Calculated results with some random noise added

Crystal  Space group  Case  Functional  Result
monoclinic HfO2  -  one Ti atom in place of a host Hf atom immediately neighbouring the Lu-on-Hf substitution  approximate HSE06  pair binding energy (Lu_Hf(0) + Ti_Hf(+1) → Lu_Hf–Ti_Hf(+1)) 0 eV
wurtzite GaN  P63mc  nearest-neighbor pair of C substituting for N and C replacing a Ga atom  approximate HSE06  binding energy (positive if they attract) (C_Ga(+1) + C_N(-1) → C_Ga–C_N(0)) 1.72 eV